compound	space group	system	functional	remark	result
tetragonal GeHg2O4	#135	-	ML-PBEsol	-	static dielectric constant ε0 12.7
Immm Ti3B4(001) on Fm-3m SiF3(100)	-	-	ML-r2SCAN+rVV10	this method failed a lab check	work of separation 1.39 J/m^2
a-Hf0.7Ga0.3O1.85 deposited on InGaAs2	-	-	ML-r2SCAN with hybrid band edges	a learned potential made the glass; this method failed a lab check	conduction-band offset (Hf0.7Ga0.3O1.85 minus InGaAs2) 2.52 eV
hexagonal AlLa3PtS7	#173	-	ML-r2SCAN and HSE06	-	static dielectric constant ε0 16.4
TiCrGa	Cmcm	(010) surface	ML-r²SCAN	-	work function Φ 4.33 eV
Ag2MgZn3Ga2S8	P21	S vacancy, in the growth that favours it most	ML-r2SCAN with HSE06 band edges	further charges may be stable	formation energy with the Fermi level at midgap 2.23 eV
tetragonal Ba6CoFe2O10	#84	-	ML-r2SCAN+U	-	CBM effective mass 12.8 mₑ
rhombohedral Ba2Ge3Si	#155	-	ML-r2SCAN+rVV10	-	shear modulus μ 30.7 GPa